Estimated by a model fitted to DFT

* film of I4/mcm Mo2B(101) on Fm-3m MgS(100): ML-predicted r2SCAN+rVV10 (remark: this method failed a lab check: work of separation) work of separation W_sep 1.89 J/m^2
* film of Im-3m Li(100) on R-3c AlF3(01-12): ML-predicted r2SCAN+rVV10 (remark: this method failed a lab check: work of separation) work of separation W_sep 1.17 J/m^2
* film of Pm-3n Nb3Pt(111) on R-3m Sb2Te3(0001): ML-predicted r2SCAN+rVV10 (remark: this method failed a lab check: work of separation) work of separation W_sep 2.82 J/m^2
* Fm-3m NaCl(110) on Cc Cu2SnS3(010): ML-predicted r2SCAN+rVV10 work of separation W_sep 0.64 J/m^2
* film of Pm-3m VIr3(111) on P6_3/mmc La(0001): ML-predicted r2SCAN+rVV10 work of separation W_sep 3.79 J/m^2
* film of P-3m1 Ag2BaS2(10-11) on Pnnm FeAs2(101): ML-predicted r2SCAN+rVV10 work of separation W_sep 0.78 J/m^2
* film of Fm-3m Rh2P(111) on Cmcm BaCu4S3(010): ML-predicted r2SCAN+rVV10 (remark: this method failed a lab check: work of separation) work of separation W_sep 1.04 J/m^2
* film of Pm-3m Sc3InN(110) on Pm-3n Nb3Ge(110): ML-predicted r2SCAN+rVV10 work of separation W_sep 3.04 J/m^2
* Cmc21 MoP2(010) on Pm-3m PrHg(110): ML-predicted r2SCAN+rVV10 work of separation W_sep 2.16 J/m^2
* R-3m RbDyS2(0001) on P-3m1 MgBe2N2(0001): ML-predicted r2SCAN+rVV10 work of separation W_sep 0.21 J/m^2
* film of I4/mmm ZrAl3(001) on Pmna PdP2O6(010): ML-predicted r2SCAN+rVV10 (remark: this method failed a lab check: work of separation) work of separation W_sep 1.45 J/m^2
* film of P-4m2 HgCdTe2(001) [zincblende (100)] on Pm-3m KHgF3(100): ML-predicted r2SCAN+rVV10 work of separation W_sep 0.72 J/m^2
* film of I4_1/amd Mo2N(001) on I-43d Cu15Si4(100): ML-predicted r2SCAN+rVV10 work of separation W_sep 2.91 J/m^2
* P4/mmm MnGa(001) on P4/mmm FePt(101): ML-predicted r2SCAN+rVV10 work of separation W_sep 4.35 J/m^2
* film of P6_222 TaGe2(0001) on I4/mmm Ba2ZrO4(001): ML-predicted r2SCAN+rVV10 (remark: this method failed a lab check: work of separation) work of separation W_sep 1.25 J/m^2
* film of C2/c Ta2O5(110) on P-1 CaGe2O5(100): ML-predicted r2SCAN+rVV10 work of separation W_sep 1.43 J/m^2